Compound  Functional  Remark  Interfacial work of separation [J/m^2]
TiAs(100) [Fm3̄m] covered by tetragonal Nb₄O₅(100)  ML-r2SCAN+rVV10  this method failed a lab check  2.6
cubic TiN(100) covered by Td-TaIrTe₄(001)  ML-r2SCAN+rVV10  this method failed a lab check  0.8
cubic Laves phase ScNi₂(110) covered by hexagonal AuSn(101̄1)  ML-r2SCAN+rVV10  this method failed a lab check  3.2
orthorhombic TiSi(110) covered by cubic KCl(100)  ML-r2SCAN+rVV10  this method failed a lab check  0.5